Rough figures, taken from calculations and perturbed at random

diamond-cubic germanium, interstitial Ca diffusion, q = +2 / approximate HSE06 / migration barrier (in all three dimensions): 1.61 eV
zinc-blende gallium antimonide, diffusion of the Mg_{Ga}-V_{Ga} complex, q = -4 / approximate r2SCAN (remark: The guest and the vacancy have formal charges of one sign, so they may repel, and be kept together only by the definition; In r2SCAN a form with the empty site further from the guest, or the host further rearranged, lies up to 0.1 eV below the lowest compact form; The r2SCAN search in 128 sites also met a path whose top is at only about 1.6 eV) / migration barrier (in all three dimensions): 1.79 eV
bixbyite scandium oxide, interstitial Au diffusion, q = +1 / approximate r2SCAN / migration barrier (in all three dimensions): 1.01 eV
polar orthorhombic hafnium oxide, diffusion of the Sn_{Hf}-V_{Hf} complex, q = -4 / approximate r2SCAN (remark: The r2SCAN search in the smaller supercell gave a path whose top lies 0.5 eV above this path's highest saddle in that same cell; The r2SCAN search in 96 sites also met a path whose top is at only about 2.2 eV) / migration barrier (along [0 0 1]): 2.82 eV
diamond-cubic carbon, interstitial In diffusion, q = +1 / approximate r2SCAN (remark: In r2SCAN a form with the displaced host atom further from the guest, or the host further rearranged, lies up to 0.6 eV below the lowest compact form; At the highest saddle the closed shell isn't the lowest electronic state; If the spin changes on the way, to 2 unpaired electrons, the barrier in r2SCAN could be as low as 4.68 eV; If the spin changes on the way, to 2 unpaired electrons, the barrier in HSE06 could be as low as 4.81 eV) / migration barrier (in all three dimensions): 4.92 eV
bixbyite indium oxide, interstitial Mn diffusion, q = +3, unpaired electrons: 4 / approximate r2SCAN (remark: r2SCAN's barrier changed by +0.40 eV from the smaller supercell to the larger, so it may not be converged in the cell's size) / migration barrier (in all three dimensions): 0.78 eV